Estimates, from a fitted model

Columns: ML-estimated high-frequency dielectric constant; ML-estimated volume per atom [Å³]
Ti₀.₉Y₀.₁O₁.₉: 5.7 10.9
C0.4Si0.6: 7.6 11.6
CdGd₂O₄: 4.15 15.3
TeS3: 7.6 26
cuprous fluoride: 3.43 13.4
Te0.99Se0.01: 25.4 34
YbH₀.₆F₂.₄ (Pnma, no. 62): 2.71 12.1
SrSm₂O₄ (I4/mmm, no. 139): 4.06 15.6
BiAsTeSe₂: 29.8 27
SnCdLi₂Te₄: 6.8 32
Pt₂In₃Cs₃Se₄S₆: 5.4 29
Al₀.₀₆Ga₀.₉₄N: 5.0 11.5
IrMgY₂Se₆: 8.1 23
Pb₀.₇₉Sn₀.₂₁Te: 36.2 33
TaGdS₄: 8.7 21
rhenium(III) bromide: 5.1 30